Estimates for ideal, clean interfaces

Within estimated r2SCAN+rVV10, Pm-3m ErMg(100) on I4/mmm Ba4Sb2O(001) (remark: this method failed a lab check: work of separation) is found to have a work of separation of 1.1 J m-2.

Fm-3m Rb2Te(110) on P21/c Ca3WO6(001) was studied in estimated r2SCAN+rVV10, where its work of separation equals 0.53 J m-2.

hexagonal C (0001) on a 413 MAX phase AlTi4N3 (0001) substrate was studied in estimated r2SCAN+rVV10, where its work of separation equals 2.14 J m-2.

Within estimated r2SCAN+rVV10, cubic LaMg (110) on a tetragonal Fe2B (101) substrate is found to have a work of separation of 2.78 J m-2.

Within estimated r2SCAN+rVV10, orthorhombic Ni3B (010) on a body-centered cubic V (110) substrate is found to have a work of separation of 5.67 J m-2.

Within estimated r2SCAN+rVV10, cubic TaN (100) on a rhombohedral Sb (01-15) substrate is found to have a work of separation of 1.17 J m-2.

Within estimated r2SCAN+rVV10, hexagonal LaBr3 (10-10) on a rhombohedral BaSiF6 (11-20) substrate is found to have a work of separation of 0.21 J m-2.

P4/mmm CuAu(001) on Pm-3m TiTc(111) was studied in estimated r2SCAN+rVV10, where its work of separation equals 4.24 J m-2.

Within estimated r2SCAN+rVV10, layered perovskite Ca3Ti2O7 (110) on an orthorhombic Si2N2O (100) substrate is found to have a work of separation of 2.8 J m-2.

tetragonal Hf2Ge (101) on a tetragonal TiAlN2 (001) [rock salt (100)] substrate was studied in estimated r2SCAN+rVV10, where its work of separation equals 2 J m-2.

Within estimated r2SCAN+rVV10, a film of Re (0001) on N-terminated Ti3AlN (001) (antiperovskite type) (remark: this method has passed no lab check, and failed one on pairs that react) is found to have a work of separation of 4.1 J m-2.

Within estimated r2SCAN+rVV10, Ir(001) on Al-ended Ti2AlN(0001) (211 MAX structure) (remark: this method has passed no lab check, and failed one on pairs that react) is found to have a work of separation of 5.73 J m-2.